# Learned estimates of DFT results for real and hypothetical materials

[ML-r2SCAN+rVV10] tetragonal TiAl3(101) with a tetragonal Pd4Se(001) overlayer (remark: this method failed a lab check): ideal work of separation = 4.89 J/m2
[ML-r2SCAN+rVV10] cubic LiBr(100) with an orthorhombic CoAsS(010) overlayer (remark: this method failed a lab check): ideal work of separation = 0.39 J/m2
[ML-r2SCAN+rVV10] P-3m1 MgBr2(0001) on Fm-3m Tl2PtCl6(111) (remark: this method failed a lab check): ideal work of separation = 0.22 J/m2
[ML-r2SCAN+rVV10] hexagonal WS2(0001) with a cubic AlP(110) overlayer (remark: this method failed a lab check): ideal work of separation = 0.24 J/m2
[ML-r2SCAN+rVV10] trigonal CaMg2Bi2(0001) with a MAX-phase V2GaC(10-10) overlayer, fit 2 (remark: this method failed a lab check): ideal work of separation = 0.98 J/m2
[ML-r2SCAN+rVV10] I41/a ZrGeO4(103) on Fd-3m HfW2(111) (remark: this method failed a lab check): ideal work of separation = 4.18 J/m2
[ML-r2SCAN+rVV10] chalcopyrite AgGaTe2(110) with a cubic MgSe2(110) overlayer (remark: this method failed a lab check): ideal work of separation = 0.64 J/m2
[ML-r2SCAN+rVV10] rhombohedral Bi2Te3(0001) with a fluorite-type PtIn2(111) overlayer (remark: this method failed a lab check): ideal work of separation = 0.52 J/m2
[ML-r2SCAN+rVV10] cubic CdSe(110) with a cubic MgTe2(110) overlayer (remark: this method failed a lab check): ideal work of separation = 0.63 J/m2
[ML-r2SCAN+rVV10] cubic Si(100) with a β′-TaRu(101) overlayer (remark: this method failed a lab check): ideal work of separation = 3.48 J/m2
[ML-r2SCAN+rVV10] cubic LiCl(100) with a hexagonal Zr(10-10) overlayer (remark: this method failed a lab check): ideal work of separation = 0.67 J/m2
[ML-r2SCAN+rVV10] I41/amd TaBO4(110) on P4/nmm PrSF(001) (remark: this method failed a lab check): ideal work of separation = 0.62 J/m2
[ML-r2SCAN+rVV10] olivine-type Ca2GeO4(010) with a hexagonal BN(0001) overlayer (remark: this method failed a lab check): ideal work of separation = 0.48 J/m2
[ML-r2SCAN+rVV10] CsCl-type TbZn(110) with a hexagonal Sr(0001) overlayer, fit 3 (remark: this method failed a lab check): ideal work of separation = 1.37 J/m2
[ML-r2SCAN+rVV10] orthorhombic LiO(111) with a cubic KMgF3(110) overlayer (remark: this method failed a lab check): ideal work of separation = 0.58 J/m2
[ML-r2SCAN+rVV10] hexagonal BN(0001) with a pyrite-type PtAs2(110) overlayer (remark: this method failed a lab check): ideal work of separation = 0.30 J/m2
[ML-r2SCAN+rVV10] rhombohedral Cs2O(0001) with an orthorhombic ScGe(010) overlayer (remark: this method failed a lab check): ideal work of separation = 0.32 J/m2
[ML-r2SCAN+rVV10] C2/c SrSiO3(10-1) on P63/mmc WS2(0001) (remark: this method failed a lab check): ideal work of separation = 0.27 J/m2
[ML-r2SCAN+rVV10] Fm-3m Pd(111) on Fm-3m LiCl(100) (remark: this method failed a lab check): ideal work of separation = 0.60 J/m2
[ML-r2SCAN+rVV10] I4/mcm Ta5Si3(110) on Fm-3m Cu(111), fit 2 (remark: this method failed a lab check): ideal work of separation = 3.83 J/m2
[ML-r2SCAN+rVV10] cubic Si(100) with an orthorhombic AlGaN2(100) [wurtzite (11-20)] overlayer (remark: this method failed a lab check): ideal work of separation = 2.36 J/m2
[ML-r2SCAN+rVV10] InSe(0001) [P-6m2] with an orthorhombic ScGe(111) overlayer, fit 2 (remark: this method failed a lab check): ideal work of separation = 0.40 J/m2
[ML-r2SCAN+rVV10] Pnma Sb2Se3(100) on F-43m InSb(111)A (remark: this method failed a lab check): ideal work of separation = 0.38 J/m2
[ML-r2SCAN+rVV10] C40 TaGe2(0001) with a trigonal TiTe2(0001) overlayer, fit 4 (remark: this method failed a lab check): ideal work of separation = 0.99 J/m2